Learned estimates of DFT results for materials that may not exist (not calculations):

## Cd(0001) on SiO2(110) (rutile structure)
ML-r2SCAN+rVV10 with HSE06 band edges results
Φ_Bn: 2.51 eV